Learned estimates of DFT results for materials that may not exist.

We ran ML-r²SCAN+rVV10 on Pd(110) on top of NaCl(100) and found that its interface dipole Δ is 1.46 eV.
When VNi3(112) on top of SnSe2(0001) is calculated with ML-r²SCAN+rVV10, the interface dipole Δ is -0.30 eV.
When Pmc21 AlInN2(100) [wurtzite (11-20)] on I-42d AgInSe2(110) is calculated with ML-r²SCAN+rVV10, the interface dipole Δ is -0.60 eV.
When R-3c AlF3(0001) on P213 RuGe(100) is calculated with ML-r²SCAN+rVV10, the interface dipole Δ is 2.22 eV.
We ran ML-r²SCAN+rVV10 on ScAlN2(100) [wurtzite (11-20)] on top of InGaP2(001) [zincblende (100)] and found that its interface dipole Δ is -1.23 eV.
We ran ML-r²SCAN+rVV10 on Ag(111) on top of YSF(10-10) and found that its interface dipole Δ is 0.32 eV.
We ran ML-r²SCAN+rVV10 on C2/m Gd3BiO3(100) on I-42d AgAlO2(101) and found that its interface dipole Δ is -1.80 eV.
We ran ML-r²SCAN+rVV10 on CuScS2(11-20) on top of Cu2GeS3(010) and found that its interface dipole Δ is -0.58 eV.
When P-3m1 CaI2(0001) on C2/c SnNb2O6(001) is calculated with ML-r²SCAN+rVV10, the interface dipole Δ is -0.11 eV.
When Ta5Si3(110) on top of Y3TaO7(110) is calculated with ML-r²SCAN+rVV10, the interface dipole Δ is 1.07 eV.
When P-31m SrSb2O6(10-12) on R-3m Sb2Te3(0001) is calculated with ML-r²SCAN+rVV10, the interface dipole Δ is 0.55 eV.
We ran ML-r²SCAN+rVV10 on BaZnO2(10-10) on top of AgScO2(01-12), coincidence cell 2 and found that its interface dipole Δ is -0.74 eV.